Machine-learning estimates for known or invented materials:

Task: estimate the ML-r2SCAN+rVV10 with HSE06 band edges result for tetragonal MgAs₄(103) covered by orthorhombic titanium monosilicide (001) (remark: this method failed a lab check).
Answer: Φ_Bn 0.67 eV

Q: What does ML-r2SCAN+rVV10 with HSE06 band edges give for Fd-3m LuRh2(110) on Cmcm SnSe(010) (remark: this method failed a lab check)?
A: The Φ_Bn is 0.07 eV.

Task: estimate the ML-r2SCAN+rVV10 with HSE06 band edges result for P42/mnm CrO2(100) on Fm-3m HfO2(110) (remark: this method failed a lab check).
Answer: Φ_Bn 3.88 eV

Task: estimate the ML-r2SCAN+rVV10 with HSE06 band edges result for P-6m2 TaN(10-10) on Cmc21 Si2N2O(010) (remark: this method failed a lab check).
Answer: Φ_Bn 4.55 eV